Q: What does ML-r2SCAN with hybrid band edges give for 4H-SiC with an a-B₀.₆P₀.₄O₁.₉ overlayer (remark: a learned potential made the glass; this method failed a lab check)?
A: The electron barrier is 4.4 eV.

Q: What does ML-r2SCAN with hybrid band edges give for InAlAs₂ with an a-Ti₀.₈Si₀.₂O₁.₇₁N₀.₁₉ overlayer (remark: a learned potential made the glass; this method failed a lab check)?
A: The electron barrier is 0.6 eV.

Q: What does ML-r2SCAN with hybrid band edges give for amorphous Sr0.9Mg0.1O1 on monolayer WS2 (remark: a learned potential made the glass; this method failed a lab check)?
A: The electron barrier is 2.8 eV.

Task: estimate the ML-r2SCAN with hybrid band edges result for SiGe with an a-Ge₀.₆Zr₀.₄O₂ overlayer (remark: a learned potential made the glass; this method failed a lab check).
Answer: electron barrier 1.4 eV

Task: estimate the ML-r2SCAN with hybrid band edges result for Si with an a-Nb₀.₈Si₀.₂O₂.₄ overlayer (remark: a learned potential made the glass; this method failed a lab check).
Answer: electron barrier 0.3 eV

Q: What does ML-r2SCAN with hybrid band edges give for 4H-SiC with an a-MgHfO₃ overlayer (remark: a learned potential made the glass; this method failed a lab check)?
A: The electron barrier is 0.7 eV.

Task: estimate the ML-r2SCAN with hybrid band edges result for amorphous Ge0.9Sc0.1S1.95 on monolayer WS2 (remark: a learned potential made the glass; this method failed a lab check).
Answer: electron barrier 1.0 eV

Task: estimate the ML-r2SCAN with hybrid band edges result for amorphous Tm2O3 on Si (remark: a learned potential made the glass; this method failed a lab check; 4f levels left out).
Answer: electron barrier 1.6 eV

Q: What does ML-r2SCAN with hybrid band edges give for InP with an a-Al₀.₆Ge₀.₄O₁.₇ overlayer (remark: a learned potential made the glass; this method failed a lab check)?
A: The electron barrier is 2.1 eV.

Task: estimate the ML-r2SCAN with hybrid band edges result for InSb with an a-Ti₀.₆Hf₀.₄O₂ overlayer (remark: a learned potential made the glass; this method failed a lab check).
Answer: electron barrier 2.1 eV

Q: What does ML-r2SCAN with hybrid band edges give for 1L-WS₂ with an a-Si₀.₉Ga₀.₁O₁.₆₇N₀.₁₉ overlayer (remark: a learned potential made the glass; this method failed a lab check)?
A: The electron barrier is 2.3 eV.

Task: estimate the ML-r2SCAN with hybrid band edges result for GaN with an a-Hf₀.₈Tm₀.₂Se₁.₉ overlayer (remark: a learned potential made the glass; this method failed a lab check; 4f levels left out).
Answer: electron barrier 1.0 eV